# Machine-learning estimates for known or invented materials (not simulated directly)

With ML-r²SCAN+rVV10, we obtain for Cs2Rb2LiMgCl7 [Immm] a valence-band hole effective mass of 3.11 m0. Calculations on CaI2·6H2O [P321] with ML-r²SCAN+rVV10 yield a valence-band hole effective mass of 1.76 m0. Calculations on BaHfGeO5 [C2/c] with ML-r2SCAN yield a valence-band hole effective mass of 2.45 m0. With ML-r²SCAN+U, we obtain for Hg2Ni3TeO8 [R-3m] a valence-band hole effective mass of 3.00 m0. With ML-r²SCAN+rVV10, we obtain for NbHTeSe [R3m] a valence-band hole effective mass of 0.82 m0. Calculations on Ca7MgNb2O13 [I-4m2] with ML-r2SCAN yield a valence-band hole effective mass of 2.74 m0. Calculations on HfZnCl6 [C2/c] with ML-r²SCAN+rVV10 yield a valence-band hole effective mass of 3.6 m0. With ML-HSE06 with spin-orbit coupling where it matters, averaged at 300 K, we obtain for Cs5Be6SnP7 [P43] (carriers: holes) an average effective mass of holes with the HSE06 hybrid functional of 0.61 m0.